Output of a DFT surrogate for real and hypothetical materials (not simulated directly):

Formula, Symmetry, Theory, Result
orthorhombic BaSiN₂ (010) on a spinel Ag₂MoO₄ (111) substrate, -, ML-r2SCAN+rVV10 with HSE06 band edges, E_v(film) - E_v(substrate) 1.44 eV
Au₂CoGe(210) surface, "P4₂/mmc, #131", ML-DFT (PBEsol), work function 4.82 eV